Estimates, from a fitted model

# ML-estimated formation enthalpy per atom [eV per atom]
CeO6Se2 is -1.85
Fe$_3$F$_8$ is -2.54
KLaH$_4$ is -0.51
Yb$_5$Zr$_2$Ga$_4$Ir$_2$ is -0.69
AsH$_4$ClO$_4$ is -1.04
Cu$_2$SbHO$_5$ (space group P2$_1$/c) is -1.19
Li2CoSn is -0.29
HoSbS4 is -1.07